Approximate values from a learned model for materials that may not exist (not simulated directly).

| formula | symmetry | system | method | lattice contribution to thermal conductivity in the isotopically pure limit [W m-1 K-1] |
|---|---|---|---|---|
| CaClO2Sc | P21/m | at 300 kelvin | ML-r²SCAN | 4.6 |